In place of calculations or measurements, all entries below give a machine-learned model's estimate of what the named method would yield. Some random noise has been added.

The table lists the ML-estimated HSE06 binding energy (neutral pair relative to its separate neutral parts, positive if bound) for one O atom in an interstitial position with S on the C sublattice as its nearest neighbour in C (Fd-3m) as 3.9 eV.
When a single O atom replacing As as a nearest neighbour of substitutional Be on the Al site in AlAs (F-43m) (remark: all defects neutral) is treated with ML-estimated HSE06, the defect-pair binding energy is 2.3 eV.
Note on HfSiO4 containing the Y-on-Si substitution and the Mg-on-Si substitution as nearest neighbours: neutral complex binding energy with ML-estimated HSE06 is 0.8 eV.
Within the ML-estimated HSE06 approximation, the pair binding energy (energy of the isolated neutral defects minus that of the neutral pair) for a pair of adjacent defects in SnO comprising C at a site normally held by Sn and the B interstitial takes the value 2.2 eV.
Within the ML-estimated HSE06 approximation, the binding energy (drop in energy from two distant neutral defects to one neutral pair) for the Al adatom adjacent to the Sb-on-Se substitution in monolayer WSe2 takes the value 2.1 eV.
In ML-estimated HSE06, the pairing energy (isolated neutral defects minus neutral pair, positive if bound) associated with a single P atom replacing O and a single Te atom replacing O side by side in Sc2O3 (Ia-3) is about 1.2 eV.
Method: ML-estimated HSE06; property: defect-pair binding energy; structure: the Mo_i defect adjacent to interstitial Ta in ZrSiO4 (remark: all defects neutral); value: 1.88 eV.
In this work, the defect-pair binding energy for one Na atom adsorbed on the sheet adjacent to As at a site normally held by Mo in monolayer MoTe2 (remark: all defects neutral) at the ML-estimated HSE06 level is 1.6 eV.
Going by ML-estimated HSE06, the binding energy (drop in energy from two distant neutral defects to one neutral pair) for the S-on-O substitution immediately neighbouring interstitial Au in rutile SnO2 should be 0.84 eV.
The ML-estimated HSE06 data give the binding energy (separated minus paired, all defects neutral) for one Bi atom in place of a host N atom paired with Au at a site normally held by B at nearest-neighbour distance in BN (F-43m) as about 0.5 eV.
ML-estimated HSE06 neutral complex binding energy for the Pd_i defect and the Be_Si substitutional defect side by side in ZrSiO4 (I41/amd): 6.2 eV.
The pair binding strength (energy by which the neutral pair lies below its separate neutral constituents) that ML-estimated HSE06 assigns to a pair of adjacent defects in monoclinic ZrO2 comprising the Ru-on-Zr substitution and an extra Ti atom between lattice sites is 5.87 eV.
If you need the defect binding energy (pair and separate parts all uncharged, positive means bound) for zinc-blende GaP containing a single Cl atom replacing P and Sn substituting for Ga as nearest neighbours, ML-estimated HSE06 gives 0.4 eV.
